Crystal & Functional & Remark & Result \\
\hline
Pb(001) on SrF2(111) (fluorite structure) & ML-r2SCAN+rVV10 & this method failed a lab check & work of separation 0.26 J/m² \\
amorphous Y41Zr35Hf14Al10 oxide & ML-r2SCAN+rVV10 & a learned potential made the glass & mass density ρ_m 5.77 g/cm3 \\